ML-r2SCAN gives PtFeY₂Li₂S₇ (P1) a static dielectric constant ε0 of 17.
ML-r²SCAN and r²SCAN+rVV10 predicts that Sr₁₄Si₂Po₉Se₅S₃ (F4̄3m) has a static dielectric constant ε0 of 11.
ML-r²SCAN and r²SCAN+rVV10 predicts that Ba2As2Te5 (P21) has a static dielectric constant ε0 of 20.
ML-r2SCAN predicts that bixbyite-type dithulium trisulfide has a static dielectric constant ε0 of 12.
ML-r²SCANh gives PbBiZrVO7 (P41) a static dielectric constant ε0 of 42.
ML-PBEsol+U gives Mo₄NiSc₂Mg₂O₁₄ (Imma) a static dielectric constant ε0 of 16.
ML-r2SCAN gives Zn4V2O9 (P-3c1) a static dielectric constant ε0 of 29.
ML-r2SCAN predicts that Lu₂BaF₈ (C2/m) has a static dielectric constant ε0 of 10.
ML-r2SCAN predicts that Ca₁₂Al₁₄O₃₃ (dodecacalcium hepta-aluminate) (I4̄) has a static dielectric constant ε0 of 8.
ML-r2SCAN predicts that NaBrO3 (P213) has a static dielectric constant ε0 of 5.7.
ML-r2SCAN predicts that Cs4Y3NpS8 (R-3m) has a static dielectric constant ε0 of 13.
ML-r²SCAN and r²SCAN+rVV10 gives Ba2SnSe2O2 (P21/m) a static dielectric constant ε0 of 12.
ML-r²SCAN and HSE06 gives GaSc₂AuAg₂O₆ (P3̄m1) a static dielectric constant ε0 of 11.
ML-r2SCAN predicts that Sc₂Ge₂O₇ (scandium digermanate) (P4₃2₁2) has a static dielectric constant ε0 of 13.
ML-r²SCANh predicts that Be3Si5As6 (C2/m) has a static dielectric constant ε0 of 10.
ML-r²SCAN and r²SCAN+rVV10 gives CuC2AsH2Br (R-3m) a static dielectric constant ε0 of 5.7.
ML-r2SCAN gives Sn₃TiO₈ (Pmm2) a static dielectric constant ε0 of 20.
ML-HSE06+D3 gives AlSb (P63mc) a static dielectric constant ε0 of 11.
ML-r²SCAN+U, with HSE06's ε∞ predicts that NbFeBiNaO₆ (R3) has a static dielectric constant ε0 of 39.
ML-r2SCAN predicts that Dy₂OTe₂ (P2₁/c) has a static dielectric constant ε0 of 19.
ML-r2SCAN predicts that AlInSrO₄ (Pnma) has a static dielectric constant ε0 of 10.
ML-r2SCAN predicts that InYBr₂F₄ (C2/m) has a static dielectric constant ε0 of 7.
ML-r²SCAN+U+rVV10, with HSE06's ε∞ predicts that FeGeO₃ (iron metagermanate) (Pmma) has a static dielectric constant ε0 of 9.
ML-r²SCAN and HSE06 gives Mn₂Sr₂OSe₂F₂ (I4/mmm) a static dielectric constant ε0 of 19.
ML-HSE06 predicts that ZnSr₂TeO₆ (Fm3̄m) has a static dielectric constant ε0 of 19.
ML-r2SCAN predicts that BiY₃K₄O₈ (R3̄m) has a static dielectric constant ε0 of 19.
ML-r²SCAN0 gives RhAl₁₅Zn₈O₃₂ (R3̄m) a static dielectric constant ε0 of 8.
ML-r2SCAN predicts that Ca₅V₃O₁₂F (calcium vanadate fluoride) (P1̄) has a static dielectric constant ε0 of 11.
ML-r²SCAN and r²SCAN+rVV10 predicts that CsHCN (Pnma) has a static dielectric constant ε0 of 6.1.
ML-r²SCAN+U, with HSE06's ε∞ predicts that Mn₂Si₂PbO₈ (Fmm2) has a static dielectric constant ε0 of 18.
ML-r²SCAN+U, with HSE06's ε∞ gives Re₂VNi₂SbO₁₄ (P3) a static dielectric constant ε0 of 9.
ML-r²SCAN+U and HSE06 gives SrMn2(P2O7)2 (P21/c) a static dielectric constant ε0 of 8.